crystal & symmetry & case & theory & remark & result \\
\hline
Ca3CdTe4O16 & P2 & neutral O vacancy, O-rich & ML-r²SCAN & - & E$_f$ 1.87 eV \\
BaRhIn$_2$(010) surface & Cmcm, No. 63 & - & an ML model of the study of adsorption in HSE06 (starting from r2SCAN's structures) & - & CO adsorption energy (HSE06) -0.96 eV \\
HfO$_2$/GaZr interface & - & - & ML-r²SCAN & a learned potential made the glass; this method failed a lab check & effective work function (EWF) 3.63 eV \\
Pb7Sb8S19 & C2/c & (111) surface & ML-r2SCAN+rVV10 & - & ionization potential (IP) 5.21 eV \\
Al$_2$SnS(101) surface & I-42d, No. 122 & from the bulk band edges & ML-HSE06 & - & ionization potential (IP) 5.08 eV \\
La$_3$Sc$_{21}$As$_8$O$_{48}$ & P2$_1$/m, No. 11 & - & ML-HSE06 & - & high-frequency dielectric constant 4.07 \\
C$_{16}$H$_{12}$Cu$_2$HgI$_4$N$_2$U & C2/c, No. 15 & - & ML-r2SCAN+rVV10 & - & effective mass of a hole (m*$_h$) 10.0 m_e \\
Na$_5$AgP$_6$O$_{18}$ & P1, No. 1 & - & ML-r2SCAN+rVV10 & - & effective mass of a hole (m*$_h$) 22.8 m_e \\